Estimates, from a fitted model

For each compound: ML-estimated shear modulus G [GPa]; ML-estimated thermal conductivity k [W/(m K)]; ML-estimated heat of formation [eV/atom]; ML-estimated Young modulus [gigapascals]; ML-estimated bulk modulus B [GPa]
La₆Mn₄Al₃N₅: 51 2.70 -1.02 129 91
Ca₀.₉La₀.₁FeAs₂: 40 1.90 -0.72 98 69
KSrF₃: 23 3.16 -3.69 57 43.7
Fe₃C₂ (#62): 100 14.2 0.06 248 208
TeF₂: 14 1.89 -1.66 35.7 26.2
Rb₄Y₃AgO₇: 33 1.34 -2.59 86 72
Zr₀.₃Ta₀.₇C₀.₉₉ (#225): 210 38.0 -0.87 493 303
CdMoNi: 57 18.0 0.03 157 152
Ti₂.₂₅Pt₀.₇₅SnC₂: 80 18.6 -0.74 214 185
AgAl₅Te₈: 18 1.64 -0.56 44.4 33.8
Mn₃AuC: 76 10.2 -0.15 189 137
LaCoSbN: 47 7.5 -0.93 121 97
Dy₂Se₄O₁₁: 22 1.62 -1.88 55 40.1
Si₂BTe: 40 22.8 -0.13 97 56
SiAu: 38 34.0 -0.05 106 113
FS₃: 6.4 2.02 -0.51 16.3 10.5
SiTeCdO6: 62 5.7 -1.90 163 134
Fd-3m Tm2Sn2S7: 36 0.92 -1.34 89 72
Ca₂.₉₉Mg₀.₀₁Fe₁.₉Al₀.₁Si₃O₁₂: 90 7.2 -3.00 220 156
Ni4Sb9.8Sn2.2: 40 17.7 -0.20 105 81
Sn₀.₁₅Zr₀.₈₅O₀.₉₄: 90 6.6 -2.84 218 169
Sc₆CuSiC₄: 100 15.8 -0.82 230 134
GaPtGe₃: 38 20.4 -0.30 105 111
PbTi0.52Sn0.48O3: 53 2.38 -2.08 131 112